| Formula | Space group | Method | Result |
|---|---|---|---|
| AlGaSb₂(110)/PdAs₂ interface | - | ML-r2SCAN meta-GGA | interface energy 0.56 J m⁻² |
| CaZr8 | P3m1 | ML-GGA-PBEsol | intrinsic resistivity at 300 K 94 micro-ohm cm |